AgMn₇Ge₄ in P-3m1 / ML-r2SCAN meta-GGA / ratio of bulk modulus to shear modulus 2.00
Mg₁₅Sc₄BiAu₄ in P4/mmm / ML-r2SCAN meta-GGA / C12 34 GPa
Sc₂Nb₃Fe₂Ge₉Ru₁₂ in R3m / ML-r2SCAN meta-GGA / relative change in magnetic moment per unit volumetric strain, (dM/M)/(dV/V) 0.89
V₃W₂Pt in P4/mmm / ML-r2SCAN meta-GGA / reflectance at a wavelength of 650 nm 65.0 %